Neural-network predictions for known or invented materials (not simulated directly):

[ML-r²SCAN] Re₂BeB₂ in No. 127: worst-axis ρ0λ = 30.2 ×10⁻¹⁶ Ω m²
[ML-r²SCAN] Pt₂CoSn in No. 139: bare conduction-electron plasma energy Ep = 5.37 eV
[ML-r²SCAN and r²SCAN+rVV10] cadmium tin diarsenide in No. 122: highest LO frequency of the IR-active modes = 239 cm^-1
[ML-r²SCAN+U and HSE06] Li₂Fe(MoO₄)₂ in No. 14: highest LO frequency of the IR-active modes = 974 cm^-1
[ML-r²SCAN+rVV10] Cs₂SnAs₂S₆ in No. 147, at 300 kelvin: median MFP of heat-carrying phonons = 13.5 nm
[ML-r²SCAN+U] Sr₂CoSbO₆ in No. 2: modulus of hydrostatic compression = 149 GPa
[ML-r²SCAN] SrZr(BO₃)₂ in No. 148: Fröhlich α (holes) = 5.8
[ML-r²SCAN + spin-orbit coupling] AgPtAlO₄ in No. 74: coefficient α of the linear-in-k spin splitting in the conduction band = 0.0000 eV Å
[ML-r²SCAN] HfZrIrCu in No. 216: DOS(EF) = 0.72 per eV per atom
[ML-r²SCAN+rVV10 and r²SCAN] Ba2MgP2 in Cmc21: maximum e33 over all directions = 0.36 C/m2
[ML-r²SCAN] ruthenium(IV) sulfide(110) slab in No. 58, from the bulk band edges: electron affinity χ = 4.53 eV
[ML-r²SCAN] Ti₃Ni₂In₃ in No. 189: R at λ = 633 nm = 55.1 %
[ML-r²SCAN] Ba₂LaHfO₆ in No. 225: total DOS at the Fermi energy = 0.62 per eV per atom
[ML-r²SCAN+rVV10] tetragonal LaOCl(001)/cubic Si(111) interface, fit 2: smallest cross-interface atomic separation = 2.41 angstrom
[ML-r²SCAN] Y₃Ir₇B₂ in No. 166: R at λ = 650 nm = 63.2 %
[ML-r²SCAN] Y(ClO4)3 in P63/m: averaged LO-phonon energy ELO = 52.1 meV